ML-r2SCAN+rVV10 with HSE06 band edges gives the ScS(100)/rhombohedral CuAlO₂(01-12) interface (remark: this method failed a lab check) an electron barrier of 0.79 eV.
ML-DFT-r2SCAN gives Y₃AcN (No. 221) a phonon-limited resistivity at 300 K of 54 μΩ cm.
ML-r2SCAN with HSE06's shift predicts that glassy Si₂₄.₃Ga₆.₇In₄.₂O₆₄.₉ (remark: a learned potential made the glass; this method failed a lab check) has an estimated Tauc gap of 4.71 eV.
ML-r2SCAN with HSE06 band edges gives the TaNi₃/Si(111) contact, with Sn segregation (remark: this method failed a lab check) an electron barrier of 0.52 eV.
ML-DFT-HSE06 predicts that GaSiS3 (P1) has an estimated band gap of 3.08 eV.
ML-DFT-HSE06 gives SrZnNi₂F₈ (No. 14) an electronic permittivity of 2.27.
ML-DFT-HSE06 predicts that F_O in Na₂HgO₂ (No. 139) (remark: further charges may be stable) has a transition level above valence band (0/-1) of 2.32 eV.
ML-HSE06 + SOC predicts that In0.5625Ga0.4375As/Al0.5Ga0.5Sb on GaSb(001) (remark: this method failed a lab check) has a hole barrier from the first layer into the second of -0.22 eV.
ML-DFT-r2SCAN predicts that Co₂ZnPdO₆ (No. 146) has a hole mass of 5.1 m_e.
ML-r2SCAN+rVV10 predicts that Rb2BaTe2 (Cmmm) has a bulk modulus of 17.6 GPa.
ML-HSE06 + SOC gives the In₀.₁₈₇₅Al₀.₃₁₂₅Ga₀.₅As/Al₀.₂₅Ga₀.₇₅P₀.₆₈₇₅Sb₀.₃₁₂₅ interface, coherently strained to (001)-oriented GaAs₀.₉₃₇₅Sb₀.₀₆₂₅ (remark: this method failed a lab check) an electron barrier from the first layer into the second of 0.14 eV.
ML-DFT-r2SCAN predicts that Pd₁₆CdSi₁₅ (No. 8) has a bulk modulus of 158 GPa.